In0.1875Al0.8125As/GaP0.6875Sb0.3125 on GaAs(001) by ML-HSE06 with spin–orbit coupling (remark: this method failed a lab check) => electron barrier from the first layer into the second 0.17 eV
Al₀.₆₂₅Ga₀.₃₇₅As₀.₄₃₇₅Sb₀.₅₆₂₅/InAs₀.₃₁₂₅P₀.₆₈₇₅ heterostructure grown on AlAs₀.₉₃₇₅P₀.₀₆₂₅(001) by ML-HSE06 with spin–orbit coupling (remark: this method failed a lab check) => electron barrier from the first layer into the second -0.51 eV
In₀.₃₁₂₅Al₀.₆₈₇₅P/Si₀.₆₈₇₅Ge₀.₃₁₂₅ heterostructure grown on GaAs(001) by ML-HSE06 with spin–orbit coupling (remark: this method failed a lab check) => electron barrier from the first layer into the second -0.29 eV
Si/Si₀.₉₃₇₅Ge₀.₀₆₂₅ heterostructure grown on Si₀.₃₁₂₅Ge₀.₆₈₇₅(001) by ML-HSE06 with spin–orbit coupling (remark: this method failed a lab check) => electron barrier from the first layer into the second 0.05 eV
AlAs₀.₀₆₂₅Sb₀.₉₃₇₅/Al₀.₃₁₂₅Ga₀.₆₈₇₅As₀.₁₈₇₅Sb₀.₈₁₂₅ heterostructure grown on AlAs₀.₈₁₂₅Sb₀.₁₈₇₅(001) by ML-HSE06 with spin–orbit coupling (remark: this method failed a lab check) => electron barrier from the first layer into the second 0.21 eV
Zn₀.₉₃₇₅Mg₀.₀₆₂₅Te/In₀.₀₆₂₅Al₀.₄₃₇₅Ga₀.₅Sb heterostructure grown on GaSb(001) by ML-HSE06 with spin–orbit coupling (remark: this method failed a lab check) => electron barrier from the first layer into the second -0.22 eV
InAs₀.₀₆₂₅P₀.₉₃₇₅/Sb heterostructure grown on In₀.₅Al₀.₅As(001) by ML-HSE06 with spin–orbit coupling (remark: this method failed a lab check) => electron barrier from the first layer into the second 0.51 eV
In₀.₁₂₅Ga₀.₈₇₅As₀.₆₂₅Sb₀.₃₇₅/AlAs₀.₆₂₅Sb₀.₃₇₅ heterostructure grown on InP(001) by ML-HSE06 with spin–orbit coupling (remark: this method failed a lab check) => electron barrier from the first layer into the second 0.47 eV